Estimated by a model fitted to DFT

ML-predicted HSE06 gives interstitial Na and one Li atom in place of a host Al atom on neighbouring sites in α-Al2O3 a reaction energy gain for Li_Al(+1) + Na_i(+1) → Li_Al–Na_i(+2) of 0.32 eV.

ML-estimated HSE06 predicts that Li substituting for Ti and the Ti monovacancy on neighbouring sites in anatase TiO2 has a fixed-charge binding energy (q = +1) of 1.04 eV.

estimated HSE06 gives substitutional boron on the zinc sublattice next to lithium replacing a zinc atom in wurtzite ZnO (P63mc) a binding energy when E_F lies at mid-gap of 0.63 eV.

ML-predicted HSE06 gives the Ga_Mg-Sb_Mg complex in rock-salt MgO an energy gain upon Ga_Mg(-1) + Sb_Mg(-1) → Ga_Mg–Sb_Mg(-2) of 0.3 eV.

ML-predicted HSE06 predicts that a Si atom at an interstitial site beside substitutional N on the Si sublattice in silicon has a charge-conserving binding energy for N_Si(0) + Si_i(+1) → N_Si–Si_i(+1) of 3.59 eV.

ML-estimated HSE06 gives the N_O-V_Zr complex in monoclinic ZrO2 a fixed-charge binding energy for N_O(+1) + v_Zr(0) → N_O–v_Zr(+1) of 4.98 eV.

ML-predicted HSE06 gives an extra Fe atom between lattice sites directly beside the Ca_Hf substitutional defect in Hf0.5Zr0.5O2 in hafnia's polar orthorhombic form, with Hf and Zr in alternate (001) planes a binding energy (Fermi level at the host's own trapped hole's level) of 0.32 eV.

estimated HSE06 predicts that a complex of a C_W substitution and a Mn atom at an interstitial site in 2H-WSe2 has a neutral binding energy of 2.85 eV.